# Estimates from a network trained on simulations for materials that may not exist

We ran ML-r2SCAN on ZrW2Mo3 (space group #123) and found that its reflectance (633 nm) is 60 %.
When Np6GeSe3S2 (space group C2/m) is calculated with ML-r2SCAN, the reflectance (633 nm) is 36 %.
We ran ML-r2SCAN on MgFe3 (space group #123) and found that its reflectance (633 nm) is 57 %.
We ran ML-r2SCAN on LaPd6Si6 (space group #72) and found that its reflectance (633 nm) is 51 %.
We ran ML-r2SCAN on Zr2Ni6Zn (space group #12) and found that its reflectance (633 nm) is 62 %.
We ran ML-r2SCAN on LaScZn3 (space group #63) and found that its reflectance (633 nm) is 59 %.
When ZnNi7Pd4Rh (space group #99) is calculated with ML-r2SCAN, the reflectance (633 nm) is 71 %.
We ran ML-r2SCAN on CoRuGa2 (space group #225) and found that its reflectance (633 nm) is 54 %.
We ran ML-r2SCAN on YCu4Rh (space group #51) and found that its reflectance (633 nm) is 61 %.
When Hf2BiB (space group #160) is calculated with ML-r2SCAN, the reflectance (633 nm) is 54 %.
When Fe2NbN (space group Fm-3m) is calculated with ML-r2SCAN, the reflectance (633 nm) is 52 %.
We ran ML-r2SCAN on Ti5AgZn6 (space group #71) and found that its reflectance (633 nm) is 53 %.
We ran ML-r2SCAN on ScCu9Rh2 (space group P4/mmm) and found that its reflectance (633 nm) is 61 %.
We ran ML-r2SCAN on Y4Pt2Ge5 (space group #10) and found that its reflectance (633 nm) is 53 %.
When La16CuNi7Sn48 (space group #162) is calculated with ML-r2SCAN, the reflectance (633 nm) is 61 %.
We ran ML-r2SCAN on Ti4NiIr (space group #123) and found that its reflectance (633 nm) is 59 %.